Estimated by a model fitted to DFT

{"formula": "monoclinic HfO2", "case": "Cr interstitial complexed with Na incorporated on the Hf sublattice", "xc": "ML-HSE06", "remark": "shallow levels aren't counted", "ε(3+/1+) − Ev [eV]": 0.79}